These calculated values have been blurred a little, so none is exact

formula; symmetry; system; theory; remark; result
wurtzite GaN; -; nearest-neighbor Mn_{Ga}–Cd_{Ga} pair; approximate HSE06 hybrid DFT; -; binding energy Eb for EF at midgap (energy released on pairing) 0.58 eV
Hf1 O2; Pca21; nearest-neighbor Ta_{Hf}–N_{O} pair; approximate HSE06 hybrid DFT; "some electrons of N_O–Ta_Hf(-6) may be the host's own; N_O–Ta_Hf(-6) may not be converged; some electrons of N_O–Ta_Hf(-8) may be the host's own; N_O–Ta_Hf(-8) may not be converged"; E(−6/−8) - E_VBM 6.29 eV
ZrO2; P21/c; La migration by the interstitial mechanism, monoclinic, charge +3; approximate r2SCAN meta-GGA; -; migration barrier along [1 -1 0] 2.28 eV
rutile (TiO2); -; nearest-neighbor F_{O}–F_{O} pair; approximate HSE06 hybrid DFT; sensitive to the host's soft mode; E(+2/0) - E_VBM 2.88 eV
diamond cubic Si; Fd-3m; In on Si's site next to interstitial Na; approximate HSE06 hybrid DFT; -; binding energy Eb for neutral pair from neutral constituents (energy released on pairing) 1.48 eV
B1 N1; F-43m; nearest-neighbor Mg_{B}–C_{N} pair; approximate HSE06 hybrid DFT; -; acceptor ionization energy (0/−1) 1.83 eV
β-Ga2O3; C2/m; nearest-neighbor Si_{Ga}–N_{O} pair; approximate HSE06 hybrid DFT; "the host may rearrange around N_O–Si_Ga(+6); N_O–Si_Ga(+6) may not be converged; N_O–Si_Ga(+5) is lower with its parts further apart; N_O–Si_Ga(+5) has rearranged away from the named sites; the host may rearrange around N_O–Si_Ga(+5); N_O–Si_Ga(+5) may not be converged"; E(+6/+5) - E_VBM 0.78 eV
ordered Hf0.5Zr0.5O2; Pc; nearest-neighbor Mg_{Hf}–Al_{Zr} pair, ordered alloy; approximate HSE06 hybrid DFT; Al_Zr–Mg_Hf can rearrange into a lower defect; binding energy Eb for EF at midgap (energy released on pairing) -0.21 eV
2H-AlN; -; nearest-neighbor V_{N}–C_{N} pair; approximate HSE06 hybrid DFT; -; binding energy Eb for C_{N}[−1] + V_{N}[0] ⇌ (C_{N}-V_{N})[−1] (energy released on pairing) 0.81 eV
alpha-Al2O3; R-3c; nearest-neighbor Cl_{O}–C_{O} pair; approximate HSE06 hybrid DFT; "C_O–Cl_O(+5) may not be converged; C_O–Cl_O(+4) may not be converged; the host may rearrange around C_O–Cl_O(+4); the host may rearrange around C_O–Cl_O(+5)"; E(+5/+4) - E_VBM 1.66 eV
Mg1 O1; Fm-3m; nearest-neighbor Sc_{Mg}–Al_{Mg} pair; approximate HSE06 hybrid DFT; -; binding energy Eb for Al_{Mg}[+1] + Sc_{Mg}[+1] ⇌ (Al_{Mg}-Sc_{Mg})[+2] (energy released on pairing) -0.69 eV
4H-SiC; P63mc; nearest-neighbor Cl_{C}–As_{Si} pair; approximate HSE06 hybrid DFT; -; binding energy Eb for As_{Si}[+1] + Cl_{C}[+2] ⇌ (As_{Si}-Cl_{C})[+3] (energy released on pairing) -0.77 eV